* amorphous tin indium zinc oxide (Sn0.44In0.3Zn0.26O1.59): ML-r2SCAN+rVV10 (remark: a learned potential made the glass) modulus of elasticity 115 GPa
* Am6 Cu2 Na1 Ni12 O45 [P4mm, no. 99]: ML-r2SCAN+U bulk modulus K 140 GPa
* monoclinic Al2O3 (100) deposited on monoclinic ZnAs2 (100): ML-r2SCAN+rVV10 with HSE06 band edges valence band step from the substrate to the film -3.66 eV
* Cs2Hg3I8·H2Sn [Cm, no. 8]: ML-r2SCAN and r2SCAN+rVV10 ion-clamped dielectric constant 4.74
* C4H5LiO2 [C2/c, no. 15], (001) face, from the bulk band edges: ML-HSE06 hybrid DFT ionization potential 6.33 eV
* a-Ti–As–Te–Se (8 at.% Ti, 46 at.% As, 15 at.% Te and 31 at.% Se): ML-r2SCAN+rVV10 (remark: a learned potential made the glass) mass density 4.73 g cm⁻³
* a-Si0.51Ge0.27P0.22Ox: ML-r2SCAN+rVV10 (remark: a learned potential made the glass) mass density 2.71 g cm⁻³
* B1 Mg2 N3 Ra1 [P4/mmm, no. 123]: ML-r2SCAN meta-GGA G 34.4 GPa
* monoclinic Co2Al9 (101) covered by cubic Ba2MgWO6 (111): ML-r2SCAN+rVV10 (remark: this method failed a lab check) ideal work of separation 1.69 J/m²
* In0.4375Al0.125Ga0.4375As–AlAs0.5625Sb0.4375 heterointerface on InP(001): ML-HSE06 + spin-orbit coupling (remark: this method failed a lab check) valence band step from the second layer to the first layer 0.03 eV
* β-Al0.75Ga1.25O3–β-AlIn0.5Ga0.5O3 heterointerface on β-Al1.25Ga0.75O3(−201): an ML model of a dielectric-dependent hybrid + spin-orbit coupling (remark: this method failed a lab check) conduction band step from the first layer to the second layer -0.47 eV
* Pd, dilute S dopant: ML-r2SCAN meta-GGA enthalpy of solution from the pure element 0.29 eV
* B1 Co1 Ni4 [P2/m, no. 10]: ML-r2SCAN meta-GGA ΔEf -0.06 eV/atom
* GaAs0.375Sb0.625–Al0.4375Ga0.5625As0.8125Sb0.1875 heterointerface on In0.375Ga0.625As(001): ML-HSE06 + spin-orbit coupling (remark: this method failed a lab check) valence band step from the second layer to the first layer 0.60 eV
* Ti3Al2P7 [P-1]: ML-r2SCAN meta-GGA G 75 GPa
* BiAg2Te2 [P63/mmc], (0001) surface: an ML model of the study of adsorption in HSE06 (starting from r2SCAN's structures) E_ads of OH (HSE06) 1.22 eV
* cubic InAs (110) covered by hexagonal Ru (10-11): ML-r2SCAN+rVV10 (remark: this method failed a lab check) ideal work of separation 2.74 J/m²
* ScHfRhPt [F-43m], (100) surface: ML-r2SCAN meta-GGA E_vac − EF 4.14 eV
* TiIrZnGa [F-43m]: ML-r2SCAN meta-GGA estimated Eg 0.25 eV
* Al4 Ni2 Sb1 [P21/m, no. 11]: ML-r2SCAN meta-GGA G 51 GPa
* amorphous SiO2–HfO2 dielectric stack incorporating a layer of Al–Tm–O with cation fractions of 50% Al and 50% Tm: ML-r2SCAN meta-GGA (remark: a learned potential made the glass; this method failed a lab check; the HfO2 is largely crystalline) ΔVT -0.090 V
* Cs1 Ge1 W1 [P4/nmm, no. 129]: ML-r2SCAN+D4, from the Fermi surface mean plasma frequency 2.76 eV
* FeSe [P2/c]: ML-r2SCAN+rVV10 Drude plasma frequency 0.81 eV
* K3RbPa2F14 [P21/c], (11-3) surface, from the bulk band edges: ML-HSE06 hybrid DFT ionization potential 10.13 eV